Output of a DFT surrogate for materials that may not exist (not simulated directly).

When the Pt(111)/LaAlO3(11−20) interface is calculated with ML-r2SCAN+rVV10 (remark: this method failed a lab check), the work of separation is 1.3 J/m².

When H at an interstitial site in zinc silicate (#227) is calculated with an ML model of the study of a defect (r2SCAN, against HSE06's band edges, with one trapped carrier's self-interaction removed) (remark: further charges may be stable), the defect's formation energy in mid-gap, under the growth that favours it is 1.2 eV.